At the ML-r²SCAN level, the dilute limit of Mn doping in hexagonal Ru [P6₃/mmc] shows a solution energy E_sol (elemental solute reference) of 0.1 eV.
At the ML-r²SCAN level, amorphous silicon strontium oxide (Si₀.₈₇Sr₀.₁₃O₁.₈₇) (remark: a learned potential made the glass) shows an estimated bandgap energy with band tails included of 4.4 eV.
According to ML-r2SCAN+rVV10 with HSE06 band edges, a V(100) contact on ThS₂(100) (remark: this method failed a lab check) has an n-type barrier height of -0.1 eV.
According to ML-r²SCAN, orthorhombic AuPdTh₁₂C₄N₄ [Cmcm] has an estimated Eg of 0.0 eV.
At the ML-r²SCAN level, the (001) face of orthorhombic MoSc₂N₄ [Pmma] shows a surface energy of 1.0 J/m2.
At the ML-r2SCAN+rVV10 level, amorphous silicon zirconium potassium oxide (Si₀.₇₈Zr₀.₁₅K₀.₀₇O₁.₈₉₅) (remark: a learned potential made the glass) shows a Young's modulus E of 60 GPa.
At the ML model of a learned potential level, amorphous silicon scandium oxide (Si₀.₅₈Sc₀.₄₂O₁.₇₉) shows a mass density ρm of 2.8 g/cc.
According to ML-r²SCAN, the (0001) surface of K3Tl3CdF8 [R-3m] has a surface energy of 0.1 J/m2.
At the ML-r2SCAN+rVV10 level, the (0001) face of trigonal In₆Pd₄IrLi₅ [P3̄m1] shows a work function φ of 3.3 eV.
According to ML-r2SCAN+rVV10 with HSE06 band edges, an Ir₂P(110) contact on AgAuF₄(100) (remark: this method failed a lab check) has an n-type barrier height of 1.2 eV.
According to ML-r2SCAN with HSE06's shift, a-SiCaON (25.9 at.% Si, 13.9 at.% Ca, 49.4 at.% O and 10.8 at.% N) (remark: a learned potential made the glass; this method failed a lab check) has an estimated Eg (Tauc) of 5.7 eV.
According to ML-r²SCAN, orthorhombic Mn₁₂CaSr₃Si₈ [C222] has an estimated Eg of 0.0 eV.
According to ML-r2SCAN+rVV10, amorphous Si41Hf27Bi21Nb11 oxide (remark: a learned potential made the glass) has a material density of 5.7 g/cc.
At the ML-GGA-PBEsol level, monoclinic Sc₆CrGe₁₉BMo₃₁ [Cm] shows a G-modulus of 101 GPa.
According to ML-r²SCAN, Zr4VPt2N6 [R3m] has an ωp of 3.3 eV.
According to ML-r²SCAN, orthorhombic CrInZnSe₄ [Imma] (at 300 K) has an isotopically pure κph of 5 W/m·K.
According to ML-r2SCAN+rVV10, K2CdTe2 [Ibam] (at 300 K) has an isotopically pure κph of 0.8 W/m·K.
At the ML-r²SCAN level, tetragonal MoHf₂Sb [P4/mmm] shows an incompressibility of 145 GPa.
At the ML-r²SCAN level, Mn4CuGa3 [I4/mmm] shows an ωp of 4.0 eV.
According to ML-HSE06 + spin-orbit coupling, the interface of ZnCdTe (Zn content 18.75%) with CdMgTe (Cd content 68.75%) grown on CdTe(001) (remark: this method failed a lab check) has a hole barrier from Zn₀.₁₈₇₅Cd₀.₈₁₂₅Te into Cd₀.₆₈₇₅Mg₀.₃₁₂₅Te of 0.2 eV.
According to ML-r2SCAN+rVV10 with HSE06 band edges, Pnma SrH2(100) on P-4m2 AlInP2(100) [zincblende (110)] has a hole barrier from SrH₂ into AlInP₂ of -1.5 eV.
At the ML-r2SCAN, quasi-harmonic to first order level, trigonal Am₈S₇O₇ [P31m] shows a direction-averaged linear expansion coefficient αL(300 K) computed with the r2SCAN functional of 11 ppm/°C.
At the ML-r²SCAN level, Hg in the Pt matrix (T = 550 K) shows a ΔG_seg (bulk → GB) of -0.3 eV.
According to ML-r²SCAN, orthorhombic Li₆NCl₃ [Ibca] has an incompressibility of 32 GPa.